Ta₂Cu₂SO₇ [Imma]; ML-r2SCAN+U and HSE06; low-frequency dielectric constant: 23.4
MnNiO₃ [R-3]; ML-r2SCAN+U; low-frequency dielectric constant: 13.4
Ba₄AlNbO₈ [P2₁/c]; ML-r2SCAN, with HSE06's ε∞; low-frequency dielectric constant: 23.1
Ca₃Be₃Te₂O₁₂ [Ia-3d]; ML-r2SCANh; low-frequency dielectric constant: 9.2